Predictions of a model fitted to DFT (not calculations)

* C2H9N4O5P (space group P-1): ML-r²SCAN+rVV10 (remark: without LO-TO splitting) maximum zone-center phonon frequency (no LO-TO splitting) 3526 cm⁻¹
* tetragonal Na2ZnSiS4 (space group I-4, #82): ML-r2SCAN (remark: without LO-TO splitting) maximum zone-center phonon frequency (no LO-TO splitting) 509 cm⁻¹
* trigonal SrMg2Sb2 (space group P-3m1, #164): ML-r²SCAN+rVV10 (remark: without LO-TO splitting) maximum zone-center phonon frequency (no LO-TO splitting) 245 cm⁻¹
* monoclinic Sr5NbFeW2O15 (space group P21/m, #11): ML-r2SCAN (remark: without LO-TO splitting) maximum zone-center phonon frequency (no LO-TO splitting) 892 cm⁻¹
* hexagonal Pa6Ge2B (space group P-62m, #189): ML-r2SCAN (remark: without LO-TO splitting) maximum zone-center phonon frequency (no LO-TO splitting) 314 cm⁻¹
* hexagonal magnesium selenide (space group P63mc, #186): ML-r2SCAN (remark: without LO-TO splitting) maximum zone-center phonon frequency (no LO-TO splitting) 299 cm⁻¹
* monoclinic C6H4N4O3Zn (space group P21/c, #14): ML-HSE06 (remark: without LO-TO splitting) maximum zone-center phonon frequency (no LO-TO splitting) 3251 cm⁻¹
* monoclinic Ba3La2Sn3Bi4S18 (space group Cm, #8): ML-r2SCAN (remark: without LO-TO splitting) maximum zone-center phonon frequency (no LO-TO splitting) 356 cm⁻¹
* rhombohedral Au2SbAs (space group R-3m, #166): ML-r2SCAN (remark: without LO-TO splitting) maximum zone-center phonon frequency (no LO-TO splitting) 160 cm⁻¹
* monoclinic strontium chlorate (space group C2/c, #15): ML-r²SCANh (remark: without LO-TO splitting) maximum zone-center phonon frequency (no LO-TO splitting) 1075 cm⁻¹
* monoclinic Mn2Ga7 (space group Cm, #8): ML-r2SCAN (remark: without LO-TO splitting) maximum zone-center phonon frequency (no LO-TO splitting) 290 cm⁻¹
* Ca6La2BiO11 (space group C2/m): ML-r2SCAN (remark: without LO-TO splitting) maximum zone-center phonon frequency (no LO-TO splitting) 542 cm⁻¹
* Al(MoO4)2 (space group C2/m): ML-r²SCAN+U+rVV10 (remark: without LO-TO splitting) maximum zone-center phonon frequency (no LO-TO splitting) 1052 cm⁻¹
* VN (space group P-4c2): ML-r2SCAN (remark: without LO-TO splitting) maximum zone-center phonon frequency (no LO-TO splitting) 681 cm⁻¹
* monoclinic LiYMgMoO6 (space group P21, #4): ML-HSE06 (remark: without LO-TO splitting) maximum zone-center phonon frequency (no LO-TO splitting) 843 cm⁻¹
* monoclinic C14H16Ag2F6N6O8Mo2 (space group C2/m, #12): ML-r²SCAN+rVV10 (remark: without LO-TO splitting) maximum zone-center phonon frequency (no LO-TO splitting) 3510 cm⁻¹